Machine-learning estimates, not calculations

surrogate HSE06 gives Co migration by the interstitial mechanism in SiC [P63mc] (4H, charge +2) an activation energy for migration of 2.44 eV.